Neural-network predictions for real and hypothetical materials:

crystal; symmetry; case; method; remark; result
NaInI4; P21/c; (100) surface, from the bulk band edges; ML-r2SCAN+rVV10; -; ionization potential 6.70 eV
CdCrF6; R-3; -; ML-r2SCAN+U; without LO-TO splitting; maximum zone-center phonon frequency (no LO-TO splitting) 638 cm⁻¹